Predictions of a model fitted to DFT for materials that may not exist (not simulated directly)

ML-r2SCAN gives a solid solution of mercury in nickel at a temperature of 550 K a free energy change per solute atom on segregation from the bulk to grain boundaries of -0.81 eV.

ML-r2SCAN predicts that ScNbO4 (space group P21/c) (temperature: 300) has an isotropic average of the lattice thermal conductivity tensor at room temperature without isotopic disorder (phonon Boltzmann equation, r2SCAN meta-GGA) of 6.1 W/mK.

ML-r2SCAN, quasi-harmonic to first order gives Pt2HfO6 (space group P-31m) a r²SCAN orientation-averaged coefficient of linear thermal expansion at room temperature of 3.7 ×10⁻⁶ K⁻¹.

ML-HSE06 on a learned potential's paths predicts that Mg migration by the vacancy mechanism in Mg2SiO4 (space group Pnma) (charge: 2, path: the easiest) has an E_m of 0.79 eV.